Estimated by a model fitted to DFT

Task: estimate the surrogate r2SCAN+rVV10 result for NdCd(100) (Pm-3m) deposited on LaCu2(0001) (P6/mmm).
Answer: ideal work of separation 2.61 J/m2

Task: estimate the surrogate r2SCAN+rVV10 result for RuAl(100) (Pm-3m) deposited on YF3(010) (Pnma) (remark: this method failed a lab check: work of separation).
Answer: ideal work of separation 0.66 J/m2